A fitted model's guesses for possibly hypothetical materials:

[ML-r²SCAN] Cr₁₂Mn₃Mo₁₉Os₂Ta₆ [P3m1]: heat of formation = 0.0 eV/atom
[ML-r²SCAN+D4] Br₂₄GaLa₁₆Si₃ [P-3m1]: heat of formation = -1.9 eV/atom
[ML-r²SCAN] BaCo2AlSn [Imm2]: heat of formation = -0.1 eV/atom
[ML-r²SCAN] CaNi₄P₄Y [Imm2]: heat of formation = -1.0 eV/atom
[ML-r²SCAN] HfK₂O₃ [Cmcm]: heat of formation = -2.8 eV/atom
[ML-r²SCAN] MgP2O6 [P-31m]: heat of formation = -2.4 eV/atom
[ML-r²SCAN+rVV10] Cs₂Ge₂K₄Pu₂S₁₂U [Fdd2]: heat of formation = -1.5 eV/atom
[ML-r²SCAN+rVV10] Ag₃Sc₂Te₆Y [Fmmm]: heat of formation = -0.9 eV/atom